Task: estimate the ML-r2SCAN+rVV10 with HSE06 band edges result for Ag (001) in contact with LiGaO2 (010).
Answer: electron barrier height 1.82 eV

Q: What does ML-r2SCAN+rVV10 with HSE06 band edges give for Cr (110) in contact with NaF (110)?
A: The electron barrier height is 2.31 eV.

Q: What does ML-r2SCAN+rVV10 with HSE06 band edges give for Ta (110) in contact with Na2O (111)?
A: The electron barrier height is 2.33 eV.

Task: estimate the ML-r2SCAN+rVV10 with HSE06 band edges result for Pd (001) in contact with MgF2 (110).
Answer: electron barrier height 3.41 eV

Task: estimate the ML-r2SCAN+rVV10 with HSE06 band edges result for CuAu (101) in contact with BaF2 (111).
Answer: electron barrier height 3.85 eV

Task: estimate the ML-r2SCAN+rVV10 with HSE06 band edges result for Pb (111) in contact with Li-terminated LiAlO2 (101).
Answer: electron barrier height 2.81 eV

Task: estimate the ML-r2SCAN+rVV10 with HSE06 band edges result for CuPd (110) in contact with YF3 (111).
Answer: electron barrier height 4.59 eV

Task: estimate the ML-r2SCAN+rVV10 with HSE06 band edges result for Re(0001) on WO3(−101) (monoclinic tungsten trioxide structure).
Answer: electron barrier height 0.04 eV

Task: estimate the ML-r2SCAN+rVV10 with HSE06 band edges result for CuZn (110) in contact with BiOCl (001).
Answer: electron barrier height 0.16 eV

Q: What does ML-r2SCAN+rVV10 with HSE06 band edges give for NiAl (110) in contact with brookite-structured TiO2 (001)?
A: The electron barrier height is 0.42 eV.

Task: estimate the ML-r2SCAN+rVV10 with HSE06 band edges result for Bi (0001) in contact with ZnAl2O4 (001).
Answer: electron barrier height 2.68 eV

Task: estimate the ML-r2SCAN+rVV10 with HSE06 band edges result for Au (111) in contact with CaO (001).
Answer: electron barrier height 3.63 eV